- AgGaGe2P4 [I-4]: ML-r²SCAN formation energy -0.1 eV per atom
- rhombohedral Sc$_{5}$C$_{2}$ [No. 166]: ML-GGA-PBEsol shear modulus 39 GPa
- Be35SiIrO38 [P21/c]: ML-r2SCANh static dielectric constant 7
- Th5CdAlAs3 [Amm2]: ML-r²SCAN formation energy -1.0 eV per atom